Estimates for ideal, clean interfaces

formula, method, work per unit area to separate the interface into two free surfaces [J/m^2]
LuPd(110) [Pm-3m] deposited on SrHg(110) [Pm-3m], estimated r2SCAN+rVV10, 1.62
Sr3SnO(100) [Pm-3m] deposited on TaAs(001) [I4_1md], estimated r2SCAN+rVV10, 2.04